According to ML-r2SCAN+D4, Ti<sub>2</sub>Nb<sub>4</sub>C<sub>3</sub>Br<sub>6</sub> (P-42m, tetragonal) has a modulus of rigidity of 26.4 GPa.

According to ML-r2SCAN meta-GGA, BaMg2Fe (Cmcm) has a modulus of rigidity of 15.6 GPa.

According to ML-r2SCAN meta-GGA, the cesium lutetium oxide CsLuO<sub>2</sub> (P6<sub>3</sub>/mmc, hexagonal) has a modulus of rigidity of 49 GPa.

At the ML-r2SCAN meta-GGA level, LaTa2Si2 (I4/mmm) shows a modulus of rigidity of 69 GPa.